These calculated values have been blurred a little, so none is exact

[approximate HSE06 hybrid DFT] monoclinic HfO2 [P21/c], Nb on Hf's site next to interstitial F (remark: Nb_Hf–F_i can rearrange into a lower defect): transition level above valence band (0/-1) = 3.93 eV
[approximate HSE06 hybrid DFT] quartz (SiO₂) [#154], O-site N adjacent to Si-site Sn: transition level above valence band (+1/0) = 0.87 eV